Machine-learning estimates, not calculations

Compound & Theory & Remark & Work of separation [J/m²] \\
\hline
I4/mcm SrS2(001) on R-3m NaRhO2(10-14) & estimated r2SCAN+rVV10 & - & 1.04 \\
holmium(10-10) [P6_3/mmc]/dinickel silicide (101) [Pnma] interface & estimated r2SCAN+rVV10 & - & 3.82 \\
Sc3InN(111) [Pm-3m]/magnesium stannide (111) [Fm-3m] interface & estimated r2SCAN+rVV10 & this method failed a lab check: work of separation & 1.33 \\
SrNbO3(010) [Pnma]/copper cadmium tin sulfide (001) [I-42m] interface & estimated r2SCAN+rVV10 & this method failed a lab check: work of separation & 1.76 \\
dititanium nitride (110) [P4_2/mnm]/VTc(100) [Pm-3m] interface & estimated r2SCAN+rVV10 & - & 5.93 \\
NbIr(101) [P4/mmm]/diyttrium carbide (0001) [R-3m] interface & estimated r2SCAN+rVV10 & - & 3.16 \\
YZn(111) [Pm-3m]/Y5Ge3(0001) [P6_3/mcm] interface & estimated r2SCAN+rVV10 & - & 2.52 \\
tungsten(100) [Im-3m]/thorium disulfide (100) [Pnma] interface & estimated r2SCAN+rVV10 & this method failed a lab check: work of separation & 2.37 \\
lanthanum(001)/titanium carbide (110) (rock salt type) stack & estimated r2SCAN+rVV10 & this method has passed no lab check, and failed one on pairs that react & 3.29 \\
Pm-3m PrB6(111) on Fm-3m Au(111) & estimated r2SCAN+rVV10 & - & 1.88 \\
chromium aluminum carbide (10-10) [P6_3/mmc]/Pd2B(010) [Pnnm] interface & estimated r2SCAN+rVV10 & - & 2.39 \\
tantalum nitride (10-11) [P-62m]/thorium monotelluride (110) [Pm-3m] interface & estimated r2SCAN+rVV10 & - & 2.65 \\
HfW2(100) [Fd-3m]/sodium(100) [Im-3m] interface & estimated r2SCAN+rVV10 & - & 1.63 \\
P42/mnm IrO2(110) on P4/mmm PdHg(101) & estimated r2SCAN+rVV10 & - & 1.63 \\
tantalum tetratelluride (100) [P4/mcc]/Co2AlSi2(11-20) [P-3m1] interface & estimated r2SCAN+rVV10 & - & 1.01 \\
CaTi2O4(010) [Cmcm]/PdHg(101) [P4/mmm] interface & estimated r2SCAN+rVV10 & - & 1.93 \\